Surrogate-model predictions

{"formula": "monoclinic Ga2O3", "case": "complex formed by interstitial oxygen and substitutional antimony on the gallium site (O_i–Sb_Ga)", "xc": "estimated HSE06", "binding energy E_b for Sb_Ga^+2 + O_i^-2 → (Sb_Ga–O_i)^0 (positive = bound) [eV]": 2.29}
{"formula": "HfO2", "sg": "Pca21", "case": "Ba on Hf's site next to Na on Hf's site", "xc": "surrogate HSE06", "binding energy E_b for Ba_Hf^-2 + Na_Hf^-1 → (Ba_Hf–Na_Hf)^-3 (positive = bound) [eV]": 0.94}
{"formula": "4H-SiC", "case": "complex formed by chromium at an interstitial site and substitutional arsenic on the silicon site (Cr_i–As_Si)", "xc": "estimated HSE06", "binding energy E_b for As_Si^+1 + Cr_i^+1 → (As_Si–Cr_i)^+2 (positive = bound) [eV]": -0.43}
{"formula": "ZnGaInO4", "sg": "P2/m", "case": "complex formed by hydrogen at an interstitial site and substitutional cadmium on the zinc site (H_i–Cd_Zn), ordered mixed crystal", "xc": "ML-estimated HSE06", "binding energy E_b for Cd_Zn^0 + H_i^+1 → (Cd_Zn–H_i)^+1 (positive = bound) [eV]": 0.12}
{"formula": "quartz (SiO2)", "sg": "P3_221", "case": "complex formed by substitutional zinc on the silicon site and substitutional nitrogen on the oxygen site (Zn_Si–N_O)", "xc": "estimated HSE06", "binding energy E_b for neutral defects (positive = bound) [eV]": 2.73}
{"formula": "rhombohedral LaAlO3", "sg": "R-3c", "case": "Mg on Al's site next to Se on O's site", "xc": "ML-predicted HSE06", "binding energy E_b for Mg_Al^-1 + Se_O^0 → (Mg_Al–Se_O)^-1 (positive = bound) [eV]": 0.09}
{"formula": "monoclinic ZrO2", "sg": "P2_1/c", "case": "complex formed by vanadium at an interstitial site and substitutional lithium on the zirconium site", "xc": "ML-HSE06", "binding energy E_b for neutral defects (positive = bound) [eV]": 8.48}
{"formula": "ordered Hf0.5Zr0.5O2", "sg": "Pc", "case": "complex formed by chromium at an interstitial site and substitutional yttrium on the hafnium site (Cr_i–Y_Hf), ordered mixed crystal", "xc": "estimated HSE06", "binding energy E_b for Y_Hf^-1 + Cr_i^+2 → (Y_Hf–Cr_i)^+1 (positive = bound) [eV]": 0.53}
{"formula": "theta-Al2O3", "case": "complex formed by cobalt at an interstitial site and substitutional fluorine on the oxygen site (Co_i–F_O)", "xc": "surrogate HSE06", "binding energy E_b for F_O^-1 + Co_i^0 → (F_O–Co_i)^-1 (positive = bound) [eV]": 1.27}
{"formula": "wurtzite GaN", "sg": "P63mc", "case": "Ag on Ga's site next to a vacancy of Ga", "xc": "ML-HSE06", "binding energy E_b for Fermi energy at the valence band edge (positive = bound) [eV]": 1.77}